Estimated by a model fitted to DFT

{"formula": "hexagonal MoS₂(0001) on top of rhombohedral B₆As(0001)", "xc": "surrogate r2SCAN+rVV10", "work of separation [J/m²]": 1.33}
{"formula": "monoclinic Co₂Al₉(001) on top of tetragonal ZnIn₂Te₄(001)", "xc": "surrogate r2SCAN+rVV10", "remark": "this method failed a lab check: work of separation", "work of separation [J/m²]": 1.29}
{"formula": "cubic LaN(100) on top of cubic MgO(100)", "xc": "surrogate r2SCAN+rVV10", "work of separation [J/m²]": 0.57}
{"formula": "tetragonal NbP(001) on top of monoclinic Ni₃Sn₄(100)", "xc": "surrogate r2SCAN+rVV10", "work of separation [J/m²]": 3.9}
{"formula": "Imm2 Cu2GeTe3(010) on Fm-3m RbF(100)", "xc": "surrogate r2SCAN+rVV10", "remark": "this method failed a lab check: work of separation", "work of separation [J/m²]": 0.21}
{"formula": "Pt(001)/TaSi₂(101̄1) (C40 structure) interface", "xc": "surrogate r2SCAN+rVV10", "remark": "this method has passed no lab check, and failed one on pairs that react", "work of separation [J/m²]": 4.93}
{"formula": "monoclinic MoO₂(100) on top of cubic SmRh(111)", "xc": "surrogate r2SCAN+rVV10", "work of separation [J/m²]": 2.91}
{"formula": "cubic Cu₃Au(111) on top of hexagonal Ti₂GaN(101̄1)", "xc": "surrogate r2SCAN+rVV10", "work of separation [J/m²]": 2.54}
{"formula": "hexagonal Ni₃N(101̄1) on top of hexagonal NbN(101̄1)", "xc": "surrogate r2SCAN+rVV10", "work of separation [J/m²]": 4.29}
{"formula": "cubic Ta(110) on top of orthorhombic AuSn₄(110)", "xc": "surrogate r2SCAN+rVV10", "work of separation [J/m²]": 2.87}
{"formula": "cubic Ba₃SnO(100) on top of cubic NbIr₃(100)", "xc": "surrogate r2SCAN+rVV10", "work of separation [J/m²]": 2.82}
{"formula": "Ru(0001)/SnO2-ended BaSnO₃(001) (cubic perovskite structure) interface", "xc": "surrogate r2SCAN+rVV10", "remark": "this method failed a lab check: a work of adhesion's change between two substrates", "work of separation [J/m²]": 2.05}